ML-r2SCAN gives amorphous SiO<sub>2</sub>/HfO<sub>2</sub> with a mixed-oxide dipole layer (50% Ce, 50% Tm) (remark: a learned potential made the glass; this method failed a lab check; the HfO2 is largely crystalline) a change in threshold voltage of -0.381 V. ML-r2SCAN predicts that PtGa<sub>4</sub>Sn<sub>5</sub> [P-3m1] has an estimated energy gap of 0.00 eV. ML-r²SCAN+U gives Ag<sub>3</sub>Ni<sub>2</sub>RhO<sub>6</sub> [C2/m] an E<sub>form</sub> of -0.80 eV per atom. ML-r2SCAN gives HgNb<sub>2</sub>O<sub>6</sub> [Pbcn] (remark: without LO-TO splitting) a maximum zone-center phonon frequency (no LO-TO splitting) of 882 cm^-1.